Machine-learning estimates, not calculations

Formula, Method, Remark, Result
hexagonal Ti2GaN(0001)/rhombohedral Ga2O3(0001) junction, ML-predicted r²SCAN+rVV10, this method failed a lab check: work of separation, separation work 3.38 J/m2
P21/c Pd7Se2(100) on Fm-3m Rb2S(111), ML-predicted r²SCAN+rVV10, this method failed a lab check: work of separation, separation work 0.76 J/m2
tetragonal Ni2B(101)/orthorhombic Ba2ZnAs2(110) junction, ML-predicted r²SCAN+rVV10, this method failed a lab check: work of separation, separation work 1.37 J/m2
hexagonal Ta5N6(0001)/trigonal NiTe2(0001) junction, ML-predicted r²SCAN+rVV10, -, separation work 2.1 J/m2
Ce(111) on YAlO3(010) (orthorhombic perovskite type), ML-predicted r²SCAN+rVV10, this method failed a lab check: a work of adhesion's change between two substrates, ideal work of separation (W_sep) 2.99 J/m2
hexagonal Hf(0001)/6H SiC(0001)B junction, ML-predicted r²SCAN+rVV10, this method failed a lab check: work of separation, separation work 5.94 J/m2
cubic PmPo(100)/orthorhombic TiGe2(111) junction, ML-predicted r²SCAN+rVV10, -, separation work 1.17 J/m2
rhombohedral Ti8C5(01-12)/hexagonal AlB2(10-12) junction, ML-predicted r²SCAN+rVV10, -, separation work 3.58 J/m2
tetragonal LaSF(001)/orthorhombic InI(111) junction, ML-predicted r²SCAN+rVV10, -, separation work 0.45 J/m2
orthorhombic PtSi(101)/hexagonal WB2(0001) junction, ML-predicted r²SCAN+rVV10, -, separation work 4.32 J/m2
hexagonal Ti(10-10)/cubic CoAl(110) junction, ML-predicted r²SCAN+rVV10, -, separation work 4.55 J/m2
cubic LaMg(110)/tetragonal Cu2S(100) junction, ML-predicted r²SCAN+rVV10, this method failed a lab check: work of separation, separation work 2.67 J/m2
orthorhombic ThSe2(101)/cubic NaBr(100) junction, ML-predicted r²SCAN+rVV10, -, separation work 0.17 J/m2
cubic YSe(100)/cubic BaSnO3(100) junction, ML-predicted r²SCAN+rVV10, this method failed a lab check: work of separation, separation work 3.48 J/m2
NiAl(110) on YAlO3(100) (orthorhombic perovskite type), ML-predicted r²SCAN+rVV10, this method failed a lab check: a work of adhesion's change between two substrates, ideal work of separation (W_sep) 1.41 J/m2
hexagonal Ti2GaN(0001)/hexagonal LaZn5(0001) junction, ML-predicted r²SCAN+rVV10, -, separation work 3.87 J/m2
cubic Nb(100)/cubic Co2MnGa(110) junction, ML-predicted r²SCAN+rVV10, -, separation work 4.19 J/m2
cubic LaPb3(110)/cubic SrZrO3(110) junction, ML-predicted r²SCAN+rVV10, this method failed a lab check: work of separation, separation work 1.13 J/m2
rhombohedral Ni3S2(10-11)/cubic PtP2(100) junction, ML-predicted r²SCAN+rVV10, this method failed a lab check: work of separation, separation work 1.95 J/m2
P4/mmm TaRu(110) on P-6m2 WC(10-11), ML-predicted r²SCAN+rVV10, -, separation work 5.4 J/m2
trigonal Nd2O2S(0001)/hexagonal BN(0001) junction, ML-predicted r²SCAN+rVV10, -, separation work 0.26 J/m2
Pnma CaZrO3(001) on I23 Bi12GeO20(110), ML-predicted r²SCAN+rVV10, -, separation work 1 J/m2
rhombohedral RbTbSe2(0001)/hexagonal MoSe2(0001) junction, ML-predicted r²SCAN+rVV10, -, separation work 0.26 J/m2
P63/mmc Co(10-10) on Cmcm TiSi2(010), ML-predicted r²SCAN+rVV10, -, separation work 4.6 J/m2
tetragonal Ta2Si(101)/hexagonal TiB2(10-11) junction, ML-predicted r²SCAN+rVV10, -, separation work 4.27 J/m2
tetragonal MnPt(001)/tetragonal Ba2ZrS4(001) junction, ML-predicted r²SCAN+rVV10, this method failed a lab check: work of separation, separation work 1.23 J/m2
R-3m Ca2AsI(0001) on Fm-3m CeO2(111), ML-predicted r²SCAN+rVV10, -, separation work 0.17 J/m2
orthorhombic Cu3Sn(001)/orthorhombic Ag2BaSnSe4(010) junction, ML-predicted r²SCAN+rVV10, this method failed a lab check: work of separation, separation work 0.87 J/m2
monoclinic BiO2(100)/orthorhombic BiNbO4(010) junction, ML-predicted r²SCAN+rVV10, -, separation work 1.79 J/m2
cubic Ti3AlN(110)/cubic Cr(100) junction, ML-predicted r²SCAN+rVV10, -, separation work 3.85 J/m2
rhombohedral TeO3(0001)/trigonal HfSe2(0001) junction, ML-predicted r²SCAN+rVV10, -, separation work 1.16 J/m2
cubic YIr2(111)/orthorhombic Mo2C(010) junction, ML-predicted r²SCAN+rVV10, -, separation work 4.13 J/m2